Estimates, from a fitted model

Columns: ML-estimated volume per atom [Å³]; ML-estimated thermal conductivity [W/(m K)]
TlSF$_5$, 17.3, 0.60
RbGdTe$_2$, 38, 1.38
Li$_2$Ca$_2$Si$_6$O$_{15}$, 12.1, 2.30
SrMg$_3$SnN$_4$, 13.9, 3.56
CoAs$_{0.98}$F$_{0.02}$S, 14.5, 12.2
MnRuCl$_6$, 24, 1.55
C2/c KB4O4H2, 11.9, 2.55
Gd3RuIn3Ge2, 22, 7.1